Estimates, from a fitted model

Table. ML-estimated energy gap [eV].
Al$_{4.8}$In$_{0.2}$C$_{3}$N: 2.15
MgB$_{3}$O: 3.45
C2/m KFeCr$_{2}$S$_{8}$: 1.03
K₀.₉₅Cu₀.₀₅TbGeS₄: 2.86
LaCe$_{3}$Ho$_{9}$GaS$_{21}$: 1.63
CsSrCO$_{3}$F: 6.36
Sb$_{1.8}$V$_{0.2}$Te$_{3}$: 0.25
Fm-3m K$_{2}$AgSb(OBr$_{2}$)$_{2}$: 2.47